Estimated by a model fitted to DFT

* Pnnm PtGe2(110) on I-4 Ti3Ge(110): ML-predicted r²SCAN+rVV10 ideal work of separation 2.61 J/m2
* Fm-3m CaO(100) on I41/amd ScVO4(101): ML-predicted r²SCAN+rVV10 ideal work of separation 1.24 J/m2
* P-6m2 MoP(10-10) on Pmc21 AlInN2(010) [wurtzite (10-10)]: ML-predicted r²SCAN+rVV10 (remark: this method failed a lab check: work of separation) ideal work of separation 1.94 J/m2
* fcc Pt(100) on a cubic GaAs(110) substrate: ML-predicted r²SCAN+rVV10 (remark: this method failed a lab check: work of separation) ideal work of separation 3.14 J/m2
* tetragonal TaO₂(101) on a fcc Ag(111) substrate: ML-predicted r²SCAN+rVV10 ideal work of separation 1.23 J/m2
* Im-3m V(100) on Fm-3m Pd(110): ML-predicted r²SCAN+rVV10 ideal work of separation 5.02 J/m2
* orthorhombic Rb₂Se₃(010) on a cubic AlP(100) substrate: ML-predicted r²SCAN+rVV10 ideal work of separation 0.79 J/m2
* Cmcm VB(010) on Fm-3m Pd(110): ML-predicted r²SCAN+rVV10 ideal work of separation 4.61 J/m2
* Pm-3m PaIr3(110) on Cm ScAl3N4(010) [wurtzite (11-20)]: ML-predicted r²SCAN+rVV10 (remark: this method failed a lab check: work of separation) ideal work of separation 2.47 J/m2
* P-6m2 LiPd(10-10) on R-3m RbHoSe2(10-14): ML-predicted r²SCAN+rVV10 (remark: this method failed a lab check: work of separation) ideal work of separation 1.2 J/m2
* Fm-3m CaF2(111) on C2/m Lu2Si2O7(110): ML-predicted r²SCAN+rVV10 ideal work of separation 1.26 J/m2
* orthorhombic PtGe(001) on a tetragonal NbAs(103) substrate: ML-predicted r²SCAN+rVV10 ideal work of separation 1.68 J/m2
* hexagonal TaB₂(0001) on an orthorhombic Ag₃Sn(100) substrate: ML-predicted r²SCAN+rVV10 ideal work of separation 3.47 J/m2
* orthorhombic TiGe₂(010) on an orthorhombic Rb₂P₃(001) substrate: ML-predicted r²SCAN+rVV10 (remark: this method failed a lab check: work of separation) ideal work of separation 0.45 J/m2
* cubic LaPt₂(100) on a tetragonal FePt(001) substrate: ML-predicted r²SCAN+rVV10 ideal work of separation 3.76 J/m2
* fcc Au(111) on a hexagonal Tc(0001) substrate: ML-predicted r²SCAN+rVV10 ideal work of separation 3.28 J/m2
* In(101)/orthorhombic perovskite-type YAlO₃(010): ML-predicted r²SCAN+rVV10 (remark: this method failed a lab check: a work of adhesion's change between two substrates) ideal work of separation 1.37 J/m2
* hexagonal Zr₅Si₃(0001) on a hexagonal NbAu₂(11-20) substrate: ML-predicted r²SCAN+rVV10 ideal work of separation 3.56 J/m2
* cubic LaPt₂(111) on a CsCl-type ThTe(111) substrate: ML-predicted r²SCAN+rVV10 ideal work of separation 3.31 J/m2
* β-Ba₂TiO₄(001) on a hexagonal PbI₂(0001) [4H polytype] substrate: ML-predicted r²SCAN+rVV10 ideal work of separation 0.34 J/m2
* rock-salt PaN(100) on an orthorhombic ScAlN₂(010) [wurtzite (10-10)] substrate: ML-predicted r²SCAN+rVV10 (remark: this method failed a lab check: work of separation) ideal work of separation 1.65 J/m2
* cubic Co₂MnGa(100) on a cubic NaF(100) substrate: ML-predicted r²SCAN+rVV10 (remark: this method failed a lab check: work of separation) ideal work of separation 0.49 J/m2
* cubic ScPt(110) on an α-Ti₂Se(100) substrate: ML-predicted r²SCAN+rVV10 ideal work of separation 2.58 J/m2
* P-3m1 Ti2O(10-10) on P63/mmc Cd(10-11): ML-predicted r²SCAN+rVV10 ideal work of separation 2.99 J/m2
* orthorhombic Pd₃Te₂(010) on a perovskite LaLuO₃(001) substrate: ML-predicted r²SCAN+rVV10 (remark: this method failed a lab check: work of separation) ideal work of separation 1.04 J/m2
* C2/m CoGe(001) on Pm-3m YMg(100): ML-predicted r²SCAN+rVV10 ideal work of separation 3.74 J/m2
* cubic PtSn₂(111) on a monoclinic TiO(20-1) substrate: ML-predicted r²SCAN+rVV10 ideal work of separation 1.51 J/m2
* F-43m AlP(110) on Fd-3m MgAl2O4(100): ML-predicted r²SCAN+rVV10 ideal work of separation 2.87 J/m2
* cubic CuI(110) on a rhombohedral B₆As(10-11) substrate: ML-predicted r²SCAN+rVV10 ideal work of separation 1.3 J/m2
* Li(110) on Zr-ended Zr2SnC(0001) (211 MAX structure): ML-predicted r²SCAN+rVV10 (remark: this method has passed no lab check, and failed one on pairs that react) ideal work of separation 1.95 J/m2
* Sr(111)/lithiophosphate-type Li₃PO₄(010): ML-predicted r²SCAN+rVV10 (remark: this method failed a lab check: a work of adhesion's change between two substrates) ideal work of separation 0.44 J/m2
* hexagonal ScB₂(0001) on a rhombohedral SmSI(0001) substrate: ML-predicted r²SCAN+rVV10 (remark: this method failed a lab check: work of separation) ideal work of separation 0.98 J/m2